# Estimates from a network trained on simulations for possibly hypothetical materials

Calculations on ScAg on a GaAs(100) substrate with ML-r²SCAN yield an areal energy density of the interface of -0.94 J/m2.
Calculations on TaC on an α-Ga2O3(0001) substrate with ML-r²SCAN yield an areal energy density of the interface of -0.54 J/m2.
Calculations on HfGe2 on Si(110), with segregated Au with ML-r²SCAN yield an areal energy density of the interface of 0.71 J/m2.
Calculations on ZrNi on a Cd2SeTe(001) substrate with ML-r²SCAN yield an areal energy density of the interface of -0.13 J/m2.
Calculations on Nb3In on a Si(100) substrate with ML-r²SCAN yield an areal energy density of the interface of 0.27 J/m2.
Calculations on ScIr2 on a ZnTe(001) substrate with ML-r²SCAN yield an areal energy density of the interface of 0.51 J/m2.
With ML-r²SCAN, we obtain for YSi on a CdTe(110) substrate an areal energy density of the interface of -0.27 J/m2.
Calculations on PdGe on a BP(110) substrate with ML-r²SCAN yield an areal energy density of the interface of 1.73 J/m2.
Calculations on CuTe on a Cd2SeTe(001) substrate with ML-r²SCAN yield an areal energy density of the interface of 0.43 J/m2.
With ML-r²SCAN, we obtain for Y2C on an AlP(001) substrate an areal energy density of the interface of -0.85 J/m2.
With ML-r²SCAN, we obtain for VPd3 on a Ge(100) substrate an areal energy density of the interface of -0.10 J/m2.
Calculations on CaGe on a CdTe(001) substrate with ML-r²SCAN yield an areal energy density of the interface of -0.88 J/m2.
Calculations on Zr2Co on a SiGe(100) substrate with ML-r²SCAN yield an areal energy density of the interface of -0.62 J/m2.
Calculations on Mg3La on GaAs(110) with ML-r²SCAN yield an areal energy density of the interface of -1.07 J/m2.
Calculations on TiNi2Ga on InP(110) with ML-r²SCAN yield an areal energy density of the interface of 0.44 J/m2.
With ML-r²SCAN, we obtain for HfZn2 on a Si(111) substrate, with Ga segregated at the interface an areal energy density of the interface of 0.49 J/m2.
Calculations on Ta2C on a BeTe(110) substrate with ML-r²SCAN yield an areal energy density of the interface of 1.60 J/m2.
Calculations on VGe2 on a GaP(110) substrate with ML-r²SCAN yield an areal energy density of the interface of 1.05 J/m2.
Calculations on YH2 on CdS(10-10) with ML-r²SCAN yield an areal energy density of the interface of -1.51 J/m2.
With ML-r²SCAN, we obtain for ZrOs on AlGaSb2(110) an areal energy density of the interface of 0.58 J/m2.
Calculations on Ti3Pt5 on CdZnTe2(110) with ML-r²SCAN yield an areal energy density of the interface of 1.00 J/m2.
With ML-r²SCAN, we obtain for HfNi2Si2 on BeTe(110) an areal energy density of the interface of 1.32 J/m2.
Calculations on NbH2 on a Si(111) substrate, with Pt segregated at the interface with ML-r²SCAN yield an areal energy density of the interface of 0.24 J/m2.
With ML-r²SCAN, we obtain for TiPt8 on InP(001) an areal energy density of the interface of -0.01 J/m2.